Surrogate-model predictions

{"compound": "film of Cu2ZnGeS4(001) on AlSb(110)", "method": "ML-predicted r²SCAN+rVV10", "work of separation per unit area [J/m²]": 0.4}
{"compound": "film of Pb(001) on NbSi2(0001) (C40 type)", "method": "ML-predicted r²SCAN+rVV10", "remark": "this method has passed no lab check, and failed one on pairs that react", "interface separation energy [J/m²]": 1.6}
{"compound": "film of V3Sb(100) on SrSe(100)", "method": "ML-predicted r²SCAN+rVV10", "remark": "this method failed a lab check: work of separation", "work of separation per unit area [J/m²]": 1}
{"compound": "film of MgGeP2(110) on Cu2SiSe3(010)", "method": "ML-predicted r²SCAN+rVV10", "work of separation per unit area [J/m²]": 1.6}
{"compound": "film of LuPd(100) on ThGe(100)", "method": "ML-predicted r²SCAN+rVV10", "work of separation per unit area [J/m²]": 2.2}
{"compound": "Fm-3m Pb(111) on Pnma ZrPtGe(001)", "method": "ML-predicted r²SCAN+rVV10", "work of separation per unit area [J/m²]": 1.9}
{"compound": "film of YH2(111) on AlP(110)", "method": "ML-predicted r²SCAN+rVV10", "remark": "this method failed a lab check: work of separation", "work of separation per unit area [J/m²]": 1.2}
{"compound": "film of PtGe(001) on PbSe(100)", "method": "ML-predicted r²SCAN+rVV10", "remark": "this method failed a lab check: work of separation", "work of separation per unit area [J/m²]": 0.8}
{"compound": "film of ScTaO4(110) on IrF3(10-14)", "method": "ML-predicted r²SCAN+rVV10", "work of separation per unit area [J/m²]": 2.8}
{"compound": "film of Fe(110) on TiSi-terminated Ti5Si3(10−11) (Mn5Si3 type)", "method": "ML-predicted r²SCAN+rVV10", "remark": "this method has passed no lab check, and failed one on pairs that react", "interface separation energy [J/m²]": 3.7}
{"compound": "P63/mmc AlTi4N3(0001) on P-6m2 TaN(10-11)", "method": "ML-predicted r²SCAN+rVV10", "work of separation per unit area [J/m²]": 4.4}
{"compound": "film of Li(111) on NdS(100)", "method": "ML-predicted r²SCAN+rVV10", "work of separation per unit area [J/m²]": 1}
{"compound": "Pmmn Cu3Al(001) on I4/mcm CoSn2(100)", "method": "ML-predicted r²SCAN+rVV10", "work of separation per unit area [J/m²]": 2.1}
{"compound": "film of LaPd3(100) on Ag2SiS3(001)", "method": "ML-predicted r²SCAN+rVV10", "remark": "this method failed a lab check: work of separation", "work of separation per unit area [J/m²]": 1.5}
{"compound": "film of ZrS(001) on W2C(111)", "method": "ML-predicted r²SCAN+rVV10", "work of separation per unit area [J/m²]": 2.1}
{"compound": "film of LaMg3(100) on hexagonal GaN(11-20)", "method": "ML-predicted r²SCAN+rVV10", "remark": "this method failed a lab check: work of separation", "work of separation per unit area [J/m²]": 2.6}
{"compound": "film of WB(112) on VRh3(100)", "method": "ML-predicted r²SCAN+rVV10", "work of separation per unit area [J/m²]": 5.1}
{"compound": "film of TiC(100) on ZrCoBi(110)", "method": "ML-predicted r²SCAN+rVV10", "remark": "this method failed a lab check: work of separation", "work of separation per unit area [J/m²]": 1.9}
{"compound": "film of Cu15Si4(110) on TaGe2(10-10)", "method": "ML-predicted r²SCAN+rVV10", "work of separation per unit area [J/m²]": 3.1}
{"compound": "film of rhombohedral Al2O3(0001) on CdAs2(100)", "method": "ML-predicted r²SCAN+rVV10", "work of separation per unit area [J/m²]": 1}
{"compound": "film of Cd(0001) on SnO2(110) (rutile type)", "method": "ML-predicted r²SCAN+rVV10", "remark": "this method failed a lab check: a work of adhesion's change between two substrates", "interface separation energy [J/m²]": 1.1}
{"compound": "film of Ti5Te4(110) on LiCl(100)", "method": "ML-predicted r²SCAN+rVV10", "remark": "this method failed a lab check: work of separation", "work of separation per unit area [J/m²]": 0.4}
{"compound": "film of HfIr3(111) on Si(110)", "method": "ML-predicted r²SCAN+rVV10", "remark": "this method failed a lab check: work of separation", "work of separation per unit area [J/m²]": 4.3}
{"compound": "P4/mmm TiAl(101) on Pmmn Cu3Al(100)", "method": "ML-predicted r²SCAN+rVV10", "work of separation per unit area [J/m²]": 3.3}
{"compound": "film of LaRh(010) on MgAg(110)", "method": "ML-predicted r²SCAN+rVV10", "work of separation per unit area [J/m²]": 1.5}
{"compound": "film of Ge4As2Te7(0001) on BeS(110)", "method": "ML-predicted r²SCAN+rVV10", "work of separation per unit area [J/m²]": 0.3}
{"compound": "P63/mmc Re(10-10) on Cmcm InI(010)", "method": "ML-predicted r²SCAN+rVV10", "remark": "this method failed a lab check: work of separation", "work of separation per unit area [J/m²]": 1.4}
{"compound": "film of Sr2NBr(10-14) on TlBr(110)", "method": "ML-predicted r²SCAN+rVV10", "work of separation per unit area [J/m²]": 0.7}
{"compound": "film of Ti(10-10) on ZnAs(001)", "method": "ML-predicted r²SCAN+rVV10", "remark": "this method failed a lab check: work of separation", "work of separation per unit area [J/m²]": 3.1}
{"compound": "film of TaN(11-20) [P-6m2] on LaMg(110)", "method": "ML-predicted r²SCAN+rVV10", "work of separation per unit area [J/m²]": 2.9}
{"compound": "Pm-3m Ti3AlC(110) on R-3m SrZrN2(10-14)", "method": "ML-predicted r²SCAN+rVV10", "remark": "this method failed a lab check: work of separation", "work of separation per unit area [J/m²]": 2.2}
{"compound": "P63/mmc Tl(10-11) on P63/mmc BN(0001)", "method": "ML-predicted r²SCAN+rVV10", "remark": "this method failed a lab check: work of separation", "work of separation per unit area [J/m²]": 0.4}